Surrogate-model predictions

Task: estimate the surrogate HSE06 result for a germanium vacancy next to a nitrogen atom at an interstitial site in zinc-blende SiGe (an ordered alloy).
Answer: pair binding energy at total charge -2 2.21 eV

Q: What does estimated HSE06 give for the nearest-neighbour pair of an interstitial Mn atom and Sn substituting for Hf in monoclinic HfO2 (remark: shallow levels aren't counted)?
A: The +1/0 charge-state transition energy above the VBM is 3.42 eV.

Task: estimate the estimated r2SCAN result for the +2 state of interstitially diffusing Ca in 4H-SiC.
Answer: energy barrier for diffusion (excluding formation) 2.33 eV

Task: estimate the estimated HSE06 result for the La_Sn-Li_Sn complex in rutile SnO2 [P42/mnm] (remark: shallow levels aren't counted).
Answer: location of ε(-3/-4) above the valence band edge 2.69 eV

Q: What does ML-r2SCAN give for interstitially diffusing Ni with charge +1 in TiO2 [P42/mnm] (rutile)?
A: The activation energy for migration is 0.72 eV.

Q: What does ML-r2SCAN give for interstitial Cl diffusion in ZrO2 [P21/c] (monoclinic, charge +3)?
A: The migration enthalpy is 2.17 eV.

Task: estimate the estimated HSE06 result for substitutional Mo on the Ga site with the Cu interstitial as its nearest neighbour in β-Ga2O3 (remark: shallow levels aren't counted).
Answer: (+4/+3) level measured from the valence band maximum 1.34 eV